Estimates, from a fitted model

ML-estimated band-gap energy [electron volts]:
Ga1.85Cu0.3Se2.7: 1.89
SrMnBiF (strontium manganese bismuth fluoride): 0.81
Cd0.97Hg0.03S (cadmium mercury sulfide): 2.30
NdZnAs0.7B4.3O10: 5.19
Hg0.98Cd0.02I2: 2.63
Ga1.59Sb0.41Te0.06: 0.78
K0.95Rb0.05GeBiS4: 1.99
EuScAgS3 (europium scandium silver sulfide): 1.78
Cs2AgBi0.7Sb0.3Br6 (Fm-3m): 2.14
AsPS4: 2.62
BiTeCl0.8I0.2: 0.62
In2NaNbSe4 (indium sodium niobium selenide): 1.33
In2AgF7 (indium silver fluoride): 4.81
CsLa0.85Nd0.15S2 (cesium lanthanum neodymium sulfide): 3.54
CaGeAsP (I212121): 1.45
EuCr2BrO9: 1.97
Sr0.25Ca0.75ZrSi2O7: 6.40
CdMoSe4 (cadmium molybdenum selenide): 1.48
Ho7Ag3S12 (holmium silver sulfide): 2.29
Ni(SiP)3: 1.14
Al0.77In0.23N (aluminum indium nitride): 4.08
Mn0.86Zn0.14Ga2Se4: 2.53
Sr3Al4S9: 4.23
CsBa7PS3Se7: 2.49
P0.96Bi1.04Pt: 0.05
Ga6S7: 2.63
Na2HgGe2S6: 2.69
Tl0.015Cu0.135Bi2Se3 (thallium copper bismuth selenide): 0.63
YSbS4 (I41/acd): 1.88
CsZn2BCl2O3: 6.34
MgZn2Se3 (magnesium zinc selenide): 3.18
Cs0.08Li0.92Nb3Bi4O12: 3.11